# Estimates from a network trained on simulations for known or invented materials

Within ML-DFT (r2SCAN), the monoclinic NiRhF5 (110) surface (C2/c) (from the bulk band edges) is found to have an E_vac − E_VBM of 7.77 eV. Within ML-DFT (r2SCAN), the (010) surface of Sc3Ag3Se4S2 (P21/c) (from the bulk band edges) is found to have an E_vac − E_VBM of 5.56 eV. Within ML-DFT (r2SCAN), the cubic YInF6 (100) surface (Fm-3m) (from the bulk band edges) is found to have an E_vac − E_VBM of 10.84 eV. Within ML-hybrid DFT (HSE06), the rhombohedral Sr3V2Br4O18 (11-26) surface (R3m) (from the bulk band edges) is found to have an E_vac − E_VBM of 8.32 eV. The (100) surface of ZnAs (Pbca) (from the bulk band edges) was studied in ML-DFT (r2SCAN), where its E_vac − E_VBM equals 4.95 eV. Within ML-DFT (r2SCAN), the orthorhombic BaAl2Si3O4N4 (130) surface (Cmc2_1) (from the bulk band edges) is found to have an E_vac − E_VBM of 5.86 eV. Within ML-hybrid DFT (HSE06), the orthorhombic Ba7TiN6 (100) surface (Pbcn) (from the bulk band edges) is found to have an E_vac − E_VBM of 1.85 eV. Within ML-r²SCAN+rVV10, the cubic Mg3HgTe4 (210) surface (P-43m) (from the bulk band edges) is found to have an E_vac − E_VBM of 6.13 eV. Within ML-hybrid DFT (HSE06), the cubic Ni2HfO4 (100) surface (Fd-3m) (from the bulk band edges) is found to have an E_vac − E_VBM of 7.29 eV. Within ML-hybrid DFT (HSE06), the orthorhombic SrUZr2O8 (010) surface (Cmcm) (from the bulk band edges) is found to have an E_vac − E_VBM of 7.18 eV. Within ML-hybrid DFT (HSE06), the monoclinic MgGa4O7 (11-1) surface (C2/c) (from the bulk band edges) is found to have an E_vac − E_VBM of 8.52 eV. Within ML-hybrid DFT (HSE06), the triclinic CoS8O4F4·4H2O (101) surface (P-1) (from the bulk band edges) is found to have an E_vac − E_VBM of 6.70 eV. Within ML-DFT (r2SCAN), the (001) surface of BaYAuTe2Se (Cmcm) (from the bulk band edges) is found to have an E_vac − E_VBM of 4.39 eV. Within ML-DFT (r2SCAN), a (110) slab of orthorhombic CaInO(BO3) (Ccc2) (from the bulk band edges) is found to have an E_vac − E_VBM of 6.09 eV. The (11-20) surface of CaLaAsTe (R3m) (from the bulk band edges) was studied in ML-hybrid DFT (HSE06), where its E_vac − E_VBM equals 4.48 eV. Within ML-hybrid DFT (HSE06), the (100) surface of SrCaSi (Pnma) (from the bulk band edges) is found to have an E_vac − E_VBM of 2.35 eV. Within ML-hybrid DFT (HSE06), the monoclinic K2HgF5 (10-1) surface (C2/c) (from the bulk band edges) is found to have an E_vac − E_VBM of 7.77 eV. Within ML-hybrid DFT (HSE06), the orthorhombic Rb2MoO4 (001) surface (Pnma) (from the bulk band edges) is found to have an E_vac − E_VBM of 6.94 eV. Within ML-hybrid DFT (HSE06), the (151) surface of AgCd2AlS4 (Cmmm) (from the bulk band edges) is found to have an E_vac − E_VBM of 5.76 eV. Within ML-DFT (r2SCAN), the orthorhombic Ba4RhTaO8 (110) surface (Cmmm) (from the bulk band edges) is found to have an E_vac − E_VBM of 2.70 eV. Within ML-hybrid DFT (HSE06), the monoclinic CsSiAsTe (11-1) surface (C2/c) (from the bulk band edges) is found to have an E_vac − E_VBM of 4.14 eV. Within ML-r²SCAN+rVV10, the (001) surface of Ba3Zr2S7 (I4/mmm) (from the bulk band edges) is found to have an E_vac − E_VBM of 4.48 eV. the tetragonal BaNd2CoS5 (001) surface (I4/mcm) (from the bulk band edges) was studied in ML-DFT (r2SCAN) (remark: 4f levels left out), where its E_vac − E_VBM equals 5.92 eV. Within ML-hybrid DFT (HSE06), the triclinic In5Ga2PS4N6 (-341) surface (P1) (from the bulk band edges) is found to have an E_vac − E_VBM of 6.40 eV.